A fitted model's guesses

We ran ML-r2SCAN+rVV10 with HSE06 band edges on P21/c BaO2H2(10-1) on F-43m CdTe(111)A, fit 3 and found that its VBO (BaO₂H₂ − CdTe) is -2.4 eV.
We ran ML-r2SCAN on ScAlCu2Au2 (P4/mmm) and found that its plasma frequency ωp is 5.8 eV.
We ran ML-r2SCAN on LiLa₅Zn₃Ga₅Co (R3m, No. 160) and found that its shear elastic modulus is 33 GPa.
We ran an ML model of a dielectric-dependent hybrid with spin–orbit coupling on β-AlGaO3/β-Al1.5In0.25Ga0.25O3 on β-Al1.25In0.25Ga0.5O3(010) (remark: this method failed a lab check) and found that its VBO (β-AlGaO₃ − β-Al₁.₅In₀.₂₅Ga₀.₂₅O₃) is 0.2 eV.
We ran ML-r2SCAN on BaMgBiF₇ (P2₁/c, No. 14) and found that its electron effective mass m* is 2.7 m0.
When a (001)-oriented Y₁₂Mg₅Mn₂S₂₅ surface (C2/m, No. 12) (from the bulk band edges) is calculated with ML-r2SCAN, the IP is 5.6 eV.
When the beryllium vacancy in Ag₂BeSnS₄ (I-42m, No. 121) (under the most favorable growth conditions for the defect) is calculated with ML-r2SCAN with HSE06 band edges (remark: further charges may be stable), the formation energy for EF in the middle of the band gap is 1.0 eV.
We ran ML-DD-RSH-CAM on antisite oxygen on the strontium sublattice in SrMo₂O₇ (P-1, No. 2) (remark: further charges may be stable) and found that its (0/+1) level relative to the valence band maximum is 2.7 eV.
We ran ML-r2SCAN on V₄C₃ (Pmm2, No. 25) and found that its ρ(300 K) is 44 μΩ cm.
We ran ML-r2SCAN on the interface between Zr₃Ta and a-SiO₂ (remark: a learned potential made the glass; this method failed a lab check) and found that its effective work function is 3.7 eV.
We ran ML-r2SCAN+rVV10 with HSE06 band edges on the titanium(10-11)/MoSSe monolayer (Se side down) contact (remark: this method failed a lab check) and found that its Schottky barrier to the conduction band is 0.9 eV.
We ran ML-r2SCAN on Hf5TiN6 (C2/m) and found that its K0 is 280 GPa.